Neural-network predictions for known or invented materials.

When Cs2SnGeTe4 [C2] is calculated with ML-r²SCAN and r²SCAN+rVV10, the εs is 10.5.
We ran ML-r²SCAN and r²SCAN+rVV10 on promethium bromide [R3̄] and found that its εs is 6.37.
When FeP₃S₉ [Cc] is calculated with ML-r²SCAN+U and HSE06, the εs is 8.4.
We ran ML-r²SCAN and r²SCAN+rVV10 on Al₄SrS₇ [Pmn2₁] and found that its εs is 11.1.
When caesium uranate [I4/mmm] is calculated with ML-r2SCAN meta-GGA, the εs is 11.8.
When Bi₂HoSmSe₃S₃ [R3c] is calculated with ML-HSEsol, the εs is 32.8.
When Os₂ScMg₃Gd₃O₁₄ [P1̄] is calculated with ML-r2SCAN meta-GGA, the εs is 21.6.
We ran ML-r²SCAN+rVV10 and HSE06 on LiBC₂O₄F₂·2H₂O [P2₁/c] and found that its εs is 4.12.